triclinic NbInSn (P1̄) / ML-r2SCAN meta-GGA / interband ε2 at 2 eV 24.6
monoclinic NiPtGeO₅ (C2/c) / ML-r2SCAN meta-GGA / DOS effective mass m*_DOS (holes) 5.1 m₀
FeOCl-type HfNCl, calculated at 300 K / ML-r²SCAN+rVV10 / 100 × τ_4ph⁻¹/τ_total⁻¹ for heat-carrying modes 14.5
hexagonal ThCo₂NiO₇ (P6₃) / ML-r²SCAN+U / μ_0M_s 0.030 T
monoclinic Sr₃SbO₆ (P2₁/c) / ML-r2SCAN meta-GGA / shear-wave speed cs 2.92 km/s
triclinic VO(AsO₄) (P1̄) / ML-r2SCAN meta-GGA / volume per atom 12.3 Å³/atom
La3Pd2PtIn3 (P-62m) / ML-r2SCAN meta-GGA / rms Fermi velocity ⟨v_F²⟩^(1/2) 3.51 ×10⁵ m/s
cubic LaRu₂(100) on top of cubic NaH(100) / ML-r²SCAN+rVV10 with HSE06 band edges (remark: this method failed a lab check) / p-SBH 3.52 eV
tetragonal SrGa₂Si₂ (I4/mmm) / ML-r2SCAN meta-GGA / mean phonon frequency 174 1/cm
rhombohedral Zn₄InB₃ (R3̄m) / ML-r2SCAN meta-GGA / E 114 GPa
monoclinic KDyO₂ (C2/c), calculated at 300 K / ML-r2SCAN meta-GGA / κL at 100 nm grain size 3.78 W/mK
rhombohedral BaCdSe₂ (R3m) / ML-r²SCAN+rVV10 / elastic stiffness C44 15.7 GPa